ML-r²SCAN with hybrid band edges gives Si with an a-Ti0.6Zr0.4O2 overlayer (remark: a learned potential made the glass; this method failed a lab check) a conduction band offset (CBO, Ti0.6Zr0.4O2 relative to Si) of 0.3 eV.